Task: estimate the ML-r2SCAN with HSE06's shift result for a-Sn0.68Ti0.2In0.12O1.94 (remark: a learned potential made the glass; this method failed a lab check).
Answer: predicted Tauc gap 3.01 eV

Task: estimate the ML-r2SCAN with HSE06's shift result for a-Si0.9Ca0.1O1.9 (remark: a learned potential made the glass; this method failed a lab check).
Answer: predicted Tauc gap 7.20 eV

Task: estimate the ML-r2SCAN with HSE06's shift result for a-SiMgOxNy (Si:Mg = 55:45, O:N = 54:46) (remark: a learned potential made the glass; this method failed a lab check).
Answer: predicted Tauc gap 4.80 eV

Task: estimate the ML-r2SCAN with HSE06's shift result for a-Si0.41Y0.37W0.22O2.035 (remark: a learned potential made the glass; this method failed a lab check).
Answer: predicted Tauc gap 4.56 eV

Q: What does ML-r2SCAN with HSE06's shift give for a-La0.51Zn0.39Al0.1O1.305 (remark: a learned potential made the glass; this method failed a lab check)?
A: The predicted Tauc gap is 4.19 eV.

Task: estimate the ML-r2SCAN with HSE06's shift result for a-LaHfSrSiOxNy (La:Hf:Sr:Si = 57:21:11:11, O:N = 52:48) (remark: a learned potential made the glass; this method failed a lab check).
Answer: predicted Tauc gap 3.06 eV

Q: What does ML-r2SCAN with HSE06's shift give for amorphous Al41Fe24B22P13 oxide (remark: a learned potential made the glass; this method failed a lab check)?
A: The predicted Tauc gap is 4.51 eV.

Task: estimate the ML-r2SCAN with HSE06's shift result for a-ZnOxNy (O:N = 60:40) (remark: a learned potential made the glass; this method failed a lab check).
Answer: predicted Tauc gap 1.83 eV